Compound	Symmetry	System	Theory	Remark	Result
CaMg3TiN4	I41/a	Ti on Mg's site, in the growth that favours it most	ML-r²SCAN with HSE06 band edges	further charges may be stable	defect formation enthalpy with the Fermi energy at midgap -0.4 eV
SiC	F-43m	Ir on Si's site	an ML model of the study of a defect (r²SCAN, against HSE06's band edges)	further charges may be stable	defect formation energy at mid-gap under the most favorable growth conditions 4.2 eV
Ca2MnSe3	Pnma	vacant Ca site, in the growth limit that most favours this defect	ML-r²SCAN+rVV10 with HSE06 band edges	further charges may be stable	defect formation enthalpy with the Fermi energy at midgap 0.3 eV
Ge (germanium)	Fd-3m	substitutional Sb impurity, in the growth limit that most favours this defect	ML-r²SCAN with HSE06 band edges	further charges may be stable	defect formation enthalpy with the Fermi energy at midgap 0.6 eV
CuInS2 (copper indium sulfide)	I-42d	Ge on the S site, in the growth limit that most favours this defect	ML-r²SCAN with HSE06 band edges	further charges may be stable	defect formation enthalpy with the Fermi energy at midgap 1.6 eV
PrIrO3	R3c	vacant Ir site, in the growth limit that most favours this defect	ML-r²SCAN with HSE06 band edges	further charges may be stable	defect formation enthalpy with the Fermi energy at midgap -0.6 eV
Ba2LaBiO6	C2/m	In interstitial defect, in the growth limit that most favours this defect	ML-r²SCAN with HSE06 band edges	further charges may be stable	defect formation enthalpy with the Fermi energy at midgap 2.5 eV
HgIn4As4Se	R3m	La on the In site, in the growth limit that most favours this defect	ML-r²SCAN+rVV10 with HSE06 band edges	further charges may be stable	defect formation enthalpy with the Fermi energy at midgap 1.9 eV
Be2Sn2AsP3	C2	B interstitial defect	an ML model of the study of a defect (r²SCAN, against HSE06's band edges)	further charges may be stable	defect formation energy at mid-gap under the most favorable growth conditions 4.0 eV
RbCs2BO3	Pmmn	N on the O site, in the growth limit that most favours this defect	ML-r²SCAN with HSE06 band edges	further charges may be stable	defect formation enthalpy with the Fermi energy at midgap 1.6 eV
Hg2CdTe2Se	Cmc2_1	Br interstitial defect	an ML model of the study of a defect (r²SCAN+rVV10, against HSE06's band edges)	further charges may be stable	defect formation energy at mid-gap under the most favorable growth conditions 1.3 eV
Sr2SiO4	Pnma	Ni on Si's site, in the growth that favours it most	ML-r²SCAN with HSE06 band edges	further charges may be stable	defect formation enthalpy with the Fermi energy at midgap 0.8 eV
CaGa2O4	Imma	N on O's site, in the growth that favours it most	ML-r²SCAN with HSE06 band edges	further charges may be stable	defect formation enthalpy with the Fermi energy at midgap 2.3 eV
Ta2Co2GaAs	I-42d	Ge on As's site	an ML model of the study of a defect (r²SCAN+rVV10, against HSE06's band edges)	further charges may be stable	defect formation energy at mid-gap under the most favorable growth conditions 0.3 eV
CaZnOTe	P63mc	Tb on Ca's site	an ML model of the study of a defect (r²SCAN, against HSE06's band edges, with one trapped carrier's self-interaction removed)	further charges may be stable	defect formation energy at mid-gap under the most favorable growth conditions 0.8 eV
Ga8As7P	F-43m	As-on-P antisite, in the growth limit that most favours this defect	ML-r²SCAN with HSE06 band edges	further charges may be stable	defect formation enthalpy with the Fermi energy at midgap -0.1 eV
Ru3Al2Si3	P-1	Si-on-Al antisite, in the growth limit that most favours this defect	ML-r²SCAN with HSE06 band edges	further charges may be stable	defect formation enthalpy with the Fermi energy at midgap 0.4 eV
KCuS	Pnma	F on the S site, in the growth limit that most favours this defect	ML-r²SCAN+rVV10 with HSE06 band edges	further charges may be stable	defect formation enthalpy with the Fermi energy at midgap 2.8 eV
β-thorium(IV) chloride	-	Be interstitial defect, in the growth limit that most favours this defect	ML-r²SCAN+rVV10 with HSE06 band edges	further charges may be stable	defect formation enthalpy with the Fermi energy at midgap -0.6 eV
K5Na13Ba9O18	P31m	H interstitial defect, in the growth limit that most favours this defect	ML-r²SCAN with HSE06 band edges	further charges may be stable	defect formation enthalpy with the Fermi energy at midgap 0.3 eV
Mg3ZnCdS5	I-42m	Cd on Zn's site, in the growth that favours it most	ML-r²SCAN+rVV10 with HSE06 band edges	further charges may be stable	defect formation enthalpy with the Fermi energy at midgap 0.0 eV
InGa3N4	Cm	Ru on the Ga site	an ML model of the study of a defect (r²SCAN, against HSE06's band edges, with one trapped carrier's self-interaction removed)	further charges may be stable	defect formation energy at mid-gap under the most favorable growth conditions 3.2 eV
Hf6Mg3BP3N8	P2_1	vacant B site, in the growth limit that most favours this defect	ML-r²SCAN with HSE06 band edges	further charges may be stable	defect formation enthalpy with the Fermi energy at midgap 2.8 eV
Ga4GeO8	C2/m	interstitial Ga, in the growth limit that most favours this defect	ML-r²SCAN with HSE06 band edges	further charges may be stable	defect formation enthalpy with the Fermi energy at midgap 0.4 eV